Neural-network predictions for real and hypothetical materials.

ML-r2SCAN gives ω-RuCu$_2$Al$_7$ a Young's modulus of 199 GPa.

ML-r²SCAN+rVV10 predicts that monoclinic Ba$_2$Cu$_2$Se$_2$S in C2/m has a Young's modulus of 65 GPa.

ML-r2SCAN predicts that monoclinic Mg$_2$Pd$_8$Ga in C2/m has a Young's modulus of 127 GPa.

ML-r2SCAN predicts that In31YC32 in Pm-3m has a Young's modulus of 168 GPa.

ML-r2SCAN predicts that CsAcTl4Bi4 in R32 has a Young's modulus of 21.6 GPa.

ML-r2SCAN predicts that rhombohedral RbAcO$_2$ in R-3m has a Young's modulus of 79 GPa.

ML-r2SCAN gives tetragonal Ta$_5$Ir$_2$Ni in I4/mmm a Young's modulus of 231 GPa.

ML-PBEsol gives tetragonal Cs$_2$Li$_4$Si$_{12}$Ni$_2$Pt in P4/mmm a Young's modulus of 76 GPa.